A fitted model's guesses for materials that may not exist (not first-principles results):

ZnCO3·5H2O [#2] was studied in ML-r2SCAN+rVV10, where its mean electron mass equals 0.58 electron masses.

Within ML-r2SCAN meta-GGA, Bi solute in Ag at 550 K is found to have a free energy of segregation to grain boundaries of -0.33 eV.

Mg5Ga4Au [P4/mmm] was studied in ML-r2SCAN meta-GGA, where its plasma frequency equals 8.95 eV.

PdInO3 [#62] was studied in ML-r2SCAN+U, where its energy of formation equals -1.15 eV per atom.

Within ML-r2SCAN meta-GGA, amorphous As50Ta41La9 oxide (remark: a learned potential made the glass) is found to have a formation energy of -2.51 eV/atom.

AgBi2InS5 [Cmc21] was studied in ML-r2SCAN meta-GGA, where its bulk modulus equals 36.0 GPa.

FeTaSiB glass (atomic ratio Fe:Ta:Si:B = 84:4:7:5) was studied in ML-r2SCAN meta-GGA (remark: a learned potential made the glass), where its formation energy equals 0.06 eV/atom.

the NbZn2(10-12) surface [#194] was studied in ML-r2SCAN meta-GGA, where its work function equals 4.22 eV.

Cs2BiSb [#15] was studied in ML-DD-RSH-CAM with spin-orbit coupling, where its predicted band gap equals 1.08 eV.

Within ML-r2SCAN+U+rVV10, the Mg(BF4)F(001) surface [#62] is found to have a surface energy of 0.42 J/m².

Within ML-HSE06 hybrid DFT, BaGe2Se3 [#26] is found to have a predicted band gap of 1.49 eV.

the ErGa2/AlGaN2 (0001) contact was studied in ML-r2SCAN meta-GGA, where its interface energy equals 0.88 J/m².

Within ML-r2SCAN meta-GGA, NaK2ScV2O8 [#164] is found to have an electronic permittivity by r2SCAN of 3.35.

Within ML-r2SCAN+rVV10, a film of Pm-3m SrZrO3 (100) on Fm-3m ScN (100) (remark: this method failed a lab check) is found to have a work of separation of 1.83 J/m².

ZrYTa glass (atomic ratio Zr:Y:Ta = 51:44:5) was studied in ML-r2SCAN meta-GGA (remark: a learned potential made the glass), where its formation energy equals 0.18 eV/atom.

The (010) surface of Ba8Zn4Ta3SbO20F4 [P-1] was studied in ML-r2SCAN+rVV10, where its surface energy equals 1.03 J/m².

the Yb3Si5/AlN (000-1) contact was studied in ML-r2SCAN meta-GGA, where its interface energy equals 1.83 J/m².

The point defect Cl_{Se} in BaB2Se6 [#64] was studied in ML-r2SCAN with HSE06 band edges (remark: further charges may be stable), where its transition level above valence band (0/-1) equals 1.02 eV.

Within ML-r2SCAN meta-GGA, HfV2Fe9 [#166] is found to have a plasma frequency of 2.99 eV.

a Si0.3125Ge0.65625Sn0.03125/Si1−xGex (x = 0.15625) heterostructure, strained to Si0.59Ge0.41 (001) was studied in ML-HSE06+SOC (remark: this method failed a lab check), where its electron barrier from the first layer into the second equals -0.37 eV.

Within ML-HSE06 hybrid DFT, interstitial H in Rb2PtCl6 [Fm-3m] (remark: further charges may be stable) is found to have a transition level above valence band (+1/0) of 1.70 eV.

The (001) surface of Y3AlS6 [P21/m] was studied in ML-r2SCAN meta-GGA, where its ionization potential equals 6.16 eV.

Within ML-DFT (PBEsol), the neutral point defect V_{Ga} in Ga6Zr20N15 [#38] (at the Ga-rich extreme) is found to have a defect formation energy of 1.40 eV.

the Sr2Cu2S3(310) surface [#12] (from the bulk band edges) was studied in ML-r2SCAN meta-GGA, where its ionization potential equals 3.76 eV.